Estimates, from a fitted model

Columns: ML-estimated low-frequency dielectric constant; ML-estimated thermal conductivity [W/m·K]; ML-estimated bulk modulus [GPa]
Sr3YbB3O9, 10.7, 3.0, 96
Bi0.97Sb0.03Br3, 10.7, 0.43, 12.8
KTa0.74Sb0.26O3, 58, 2.7, 128
Os2SnC10Cl2O10, 5.3, 3.5, 14.2
Ba2In0.4Fe0.6TaMo0.02O6.06, 29.9, 2.3, 153
MgHfMo3O12, 8.6, 2.6, 61
Sr3Lu2H2O5 (space group I4/mmm, #139), 17.5, 2.4, 96
Mn0.99Ca0.01I2O6, 8.8, 1.5, 33.6